{"formula": "Sm3LuH8Br4O8", "sg": "No. 136", "xc": "ML-HSE06", "electronic permittivity": 3.17}
{"formula": "La6Zn2Cu3NiO15", "sg": "No. 3", "xc": "ML-r2SCAN", "electronic permittivity": 5.59}
{"formula": "Ca4Zr2TiPbO12", "sg": "No. 99", "xc": "ML-r2SCAN", "electronic permittivity": 4.55}
{"formula": "CaZn4O5", "sg": "Cmc21", "xc": "ML-r2SCAN", "electronic permittivity": 4.01}
{"formula": "As2MgRhO6", "sg": "No. 14", "xc": "ML-HSE06", "electronic permittivity": 4.30}
{"formula": "RbP7", "sg": "No. 57", "xc": "ML-HSE06", "electronic permittivity": 5.85}
{"formula": "CaMg4O5", "sg": "R-3m", "xc": "ML-r2SCAN", "electronic permittivity by r2SCAN": 3.20}
{"formula": "SrNb8O14", "sg": "Pbam", "xc": "ML-HSE06", "electronic permittivity": 9.1}
{"formula": "Cs2MgSe2", "sg": "Cmc21", "xc": "ML-r2SCAN", "electronic permittivity by r2SCAN": 3.91}
{"formula": "TiTaVO6", "sg": "No. 12", "xc": "ML-HSE06, on the structure from r2SCAN", "electronic permittivity": 5.08}
{"formula": "Mn2Ag4Sn3S10", "sg": "No. 8", "xc": "ML-PBEsol+U, on the structure from r2SCAN+rVV10", "electronic permittivity": 8.1}
{"formula": "Th2AsON", "sg": "No. 119", "xc": "ML-r2SCAN", "electronic permittivity": 10.3}
{"formula": "Dy2Be2PdO7", "sg": "No. 113", "xc": "ML-r2SCAN", "electronic permittivity": 5.01}
{"formula": "zircon-type YbVO4", "xc": "ML-HSE06", "electronic permittivity": 3.89}
{"formula": "ScAlSiO5", "sg": "No. 33", "xc": "ML-HSE06", "electronic permittivity": 3.06}
{"formula": "NaH", "sg": "No. 194", "xc": "ML-r2SCAN", "electronic permittivity by r2SCAN": 2.71}
{"formula": "TmMnZrO5", "sg": "P-1", "xc": "ML-HSE06", "electronic permittivity": 4.50}
{"formula": "Ca2SnO4", "sg": "No. 139", "xc": "ML-r2SCAN", "electronic permittivity by r2SCAN": 3.65}
{"formula": "NiSnF6", "sg": "R-3", "xc": "ML-HSE06", "electronic permittivity": 2.25}
{"formula": "CrGeS3", "sg": "No. 148", "xc": "ML-r2SCAN+rVV10 and HSE06", "electronic permittivity": 7.39}
{"formula": "Cu3AsS3", "sg": "No. 161", "xc": "ML-HSE06", "electronic permittivity": 7.79}
{"formula": "Ca4Bi6O13", "sg": "No. 38", "xc": "ML-r2SCAN", "electronic permittivity": 4.96}
{"formula": "LaNbO3(WO3)", "sg": "No. 2", "xc": "ML-r2SCAN", "electronic permittivity": 5.68}
{"formula": "CdZn4Se4S", "sg": "Imm2", "xc": "ML-r2SCAN", "electronic permittivity by r2SCAN": 6.22}
{"formula": "BaSrAg2P2", "sg": "No. 164", "xc": "ML-r2SCAN and r2SCAN+rVV10", "electronic permittivity": 10.9}
{"formula": "Na2Li2Mn2P2S", "sg": "No. 107", "xc": "ML-r2SCANh", "electronic permittivity": 6.39}
{"formula": "Y7FePb8O28", "sg": "No. 15", "xc": "ML-r2SCAN", "electronic permittivity by r2SCAN": 5.31}
{"formula": "HgZnS2", "sg": "No. 26", "xc": "ML-r2SCAN and r2SCAN+rVV10", "electronic permittivity": 6.86}
{"formula": "CsCrP2S7", "sg": "No. 5", "xc": "ML-r2SCAN and r2SCAN+rVV10", "electronic permittivity": 4.69}
{"formula": "MgLaBSe4", "sg": "No. 19", "xc": "ML-r2SCAN", "electronic permittivity by r2SCAN": 6.60}
{"formula": "ScAsSe3", "sg": "Pnma", "xc": "ML-HSE06", "electronic permittivity": 9.1}
{"formula": "Mg2TeS", "sg": "No. 166", "xc": "ML-HSE06, on the structure from r2SCAN+rVV10", "electronic permittivity in HSE06": 6.39}